Surrogate-model predictions

CuAu(101) (P4/mmm) on top of AuSn₄(001) (Ccce); ML-predicted r2SCAN+rVV10; ideal work of separation 1.6 J/m²
ZnTe(110) (F4̄3m) on top of ZrSe₃(001) (P2₁/m); ML-predicted r2SCAN+rVV10; ideal work of separation 0.2 J/m²